1. thallium mercury rhodium fluoride TlHgRhF<sub>6</sub> [P312]: ML-r2SCAN shifted to the HSE06 gap refractive index at 589 nm (across c) 1.81
2. Li<sub>2</sub>GeH<sub>2</sub>Cl<sub>4</sub> [Pmna]: ML-r²SCAN highest phonon frequency 2056 cm-1
3. B8H7Se3O2 [P-1]: ML-r2SCAN + SOC conduction spin splitting 0.0 meV
4. Mg<sub>2</sub>ZnTeS<sub>2</sub> [Cmc2<sub>1</sub>]: ML-r²SCAN highest phonon frequency 385 cm-1
5. ZrNBr [R-3m], at 300 K: ML-r2SCAN+rVV10 lattice thermal conductivity 14.0 W/(m K)
6. Ba<sub>9</sub>Mg<sub>3</sub>Ga<sub>3</sub>TePd<sub>7</sub> [Cmcm]: ML-r2SCAN+rVV10 predicted band gap with spin-orbit coupling 0.01 eV
7. trigonal GeO<sub>2</sub>(10-10)/GaP(110) heterojunction: ML-r2SCAN+rVV10 with HSE06 band edges conduction offset (film less substrate) 0.30 eV
8. YGa<sub>6</sub>Ge<sub>9</sub>N<sub>19</sub> [Pm]: ML-r²SCAN predicted least direct gap with spin-orbit coupling 2.39 eV
9. lanthanum titanium cobalt phosphide La<sub>7</sub>Ti<sub>3</sub>Co<sub>7</sub>P<sub>8</sub> [Cm]: ML-r²SCAN Debye temperature of the mean phonon frequency 376 K
10. lanthanum oxide LaO<sub>2</sub> [P-1], at 300 K: ML-r²SCAN isochoric heat capacity 2.16 MJ/(m³ K)
11. Ca<sub>3</sub>C<sub>3</sub>Se [P-6m2]: ML-r²SCAN widest phonon gap 648 cm-1
12. wurtz-stannite Cu<sub>2</sub>HgSiS<sub>4</sub>, H<sub>i</sub> defect, in the growth that favours it most: ML-r2SCAN with HSE06 band edges (remark: further charges may be stable) formation energy with Fermi level at valence band top (charge +1) 0.70 eV
13. MnSi(BO<sub>3</sub>)<sub>2</sub> [R-3]: ML-r2SCAN+U Debye temperature of the mean phonon frequency 1149 K
14. Nb6GeP [Pm-3]: ML-r²SCAN interband ε2 (2 eV) 28.3
15. Zn4B6O12Se [I-43m]: ML-r²SCAN highest polar longitudinal frequency 1136 cm-1
16. Ho<sub>3</sub>Te<sub>2</sub>In [P4/mmm]: ML-r²SCAN cohesive energy 4.46 eV/atom